Estimates, from a fitted model

For each compound: ML-estimated direct band gap [eV]; ML-estimated bulk modulus [GPa]; ML-estimated characteristic Debye temperature [K]
HoLiMgSe$_3$ 3.15 49 258
PrFeSe3 0.65 66 231
O$_{12}$Rb$_2$W$_3$Zn$_2$ 4.98 41 256
Tl$_{1.8}$Cs$_{0.2}$O 1.20 24 118
Sn$_{0.52}$Ge$_{0.48}$S 1.45 39 238
AsBaRbS$_4$ 3.04 21 183
Gd$_4$O$_4$S$_3$ 2.98 100 318
Cs$_2$Se (dicesium selenide) 3.10 14 114
AgAu2I7 0.83 16 111
Al$_4$GaIn$_5$N$_{10}$ 2.93 160 532
Eu$_3$Li$_2$S$_8$Sn$_2$ 1.95 43 251
Hf$_2$MnO$_4$ (Cm) 3.22 170 403
La1.2Bi0.8S3 1.68 60 251
Y3AgSnSe7 2.00 56 225
Cs$_2$AgBiI$_{0.83}$Br$_{5.17}$ 2.51 22 133
AsH$_9$TeC$_3$F$_2$ 4.15 10 198
FeS$_4$Tb$_2$ 1.07 78 292